orthorhombic BaCaZnSbAs in Cmc21, (100) surface, from the bulk band edges | ML-HSE06 hybrid DFT | E_vac − E_VBM: 3.58 eV
orthorhombic Ga2CaO4 in Fddd, (001) surface, from the bulk band edges | ML-r2SCAN+U | E_vac − E_VBM: 7.13 eV
C4H2Cl2N4O2 in C2/c, (110) surface, from the bulk band edges | ML-r2SCAN+rVV10 | E_vac − E_VBM: 6.70 eV
Pb2Bi2S5 in P-3m1, (10-11) surface, from the bulk band edges | ML-r2SCAN+rVV10 | E_vac − E_VBM: 5.25 eV
orthorhombic AgZn3InS5 in C2221, (011) surface, from the bulk band edges | ML-HSE06 hybrid DFT | E_vac − E_VBM: 6.52 eV
C14H18MgO6 in P21/c, (100) surface, from the bulk band edges | ML-r2SCAN meta-GGA | E_vac − E_VBM: 5.36 eV
Ca3Cu2Sc2O5S2 in I4/mmm, (105) surface, from the bulk band edges | ML-r2SCAN meta-GGA | E_vac − E_VBM: 3.74 eV
ZnGa2Se4 in I-4, (110) surface, from the bulk band edges | ML-HSE06 hybrid DFT | E_vac − E_VBM: 6.83 eV
monoclinic C7H15NO4 in P21, (20-1) surface, from the bulk band edges | ML-r2SCAN meta-GGA | E_vac − E_VBM: 6.09 eV
KGe2Cl5 in I4/mcm, (103) surface, from the bulk band edges | ML-HSE06 hybrid DFT | E_vac − E_VBM: 6.89 eV
orthorhombic Al2GaAgC2N6 in Cmc21, (010) surface, from the bulk band edges | ML-HSE06 hybrid DFT | E_vac − E_VBM: 6.49 eV
orthorhombic SrPa2O6 in C2221, (010) surface, from the bulk band edges | ML-HSE06 hybrid DFT | E_vac − E_VBM: 6.67 eV
monoclinic MgTa2O6 in Pc, (010) surface, from the bulk band edges | ML-r2SCAN+U | E_vac − E_VBM: 7.98 eV
Ge2As2O7 in P-1, (1-11) surface, from the bulk band edges | ML-r2SCAN meta-GGA | E_vac − E_VBM: 7.32 eV
orthorhombic LiYHf2N4 in Cmcm, (310) surface, from the bulk band edges | ML-HSE06 hybrid DFT | E_vac − E_VBM: 4.27 eV
orthorhombic ordered Cd0.25Zn0.75S in Pmn21, (110) surface, from the bulk band edges | ML-r2SCAN meta-GGA | E_vac − E_VBM: 6.26 eV
monoclinic Ni3(PO4)2 in P21/c, (100) surface, from the bulk band edges | ML-r2SCAN+U | E_vac − E_VBM: 8.19 eV
orthorhombic Sc2Zr(SeO3)2F2 in Cmce, (010) surface, from the bulk band edges | ML-r2SCAN meta-GGA | E_vac − E_VBM: 6.41 eV
K2PbSi3O9 in P63/m, (23-50) surface, from the bulk band edges | ML-HSE06 hybrid DFT | E_vac − E_VBM: 7.70 eV
cubic IrSbSe in P213, (110) surface, from the bulk band edges | ML-r2SCAN meta-GGA | E_vac − E_VBM: 5.39 eV
monoclinic PrBaO4I in C2/m, (110) surface, from the bulk band edges | ML-HSE06 hybrid DFT (remark: 4f levels left out) | E_vac − E_VBM: 5.32 eV
Zn15BeO16 in Cm, (20-1) surface, from the bulk band edges | ML-r2SCAN meta-GGA | E_vac − E_VBM: 6.25 eV
orthorhombic SrScB3O7 in Cmme, (110) surface, from the bulk band edges | ML-HSE06 hybrid DFT | E_vac − E_VBM: 8.21 eV
monoclinic K3Pa2UN6 in C2/m, (20-1) surface, from the bulk band edges | ML-r2SCAN meta-GGA | E_vac − E_VBM: 2.10 eV
CdSbAs in I212121, (110) surface, from the bulk band edges | ML-r2SCAN+rVV10 | E_vac − E_VBM: 4.56 eV
tetragonal BaY2MnS5 in I4/mcm, (310) surface, from the bulk band edges | ML-HSE06 hybrid DFT | E_vac − E_VBM: 5.80 eV
monoclinic Mo2O6·H2O in Cm, (20-3) surface, from the bulk band edges | ML-HSE06 hybrid DFT | E_vac − E_VBM: 9.01 eV
monoclinic Ba2LaAg5O6 in C2/m, (20-3) surface, from the bulk band edges | ML-HSE06 hybrid DFT | E_vac − E_VBM: 4.99 eV
orthorhombic RbBaPSe4 in Pnma, (101) surface, from the bulk band edges | ML-HSE06 hybrid DFT | E_vac − E_VBM: 5.04 eV
triclinic SrRuBr6 in P-1, (1-10) surface, from the bulk band edges | ML-r2SCAN meta-GGA | E_vac − E_VBM: 6.38 eV
tetragonal AlCrLaO6 in P42nm, (100) surface, from the bulk band edges | ML-HSE06 hybrid DFT | E_vac − E_VBM: 7.88 eV
orthorhombic Li3AlCrO5 in Pna21, (100) surface, from the bulk band edges | ML-r2SCAN+U | E_vac − E_VBM: 4.99 eV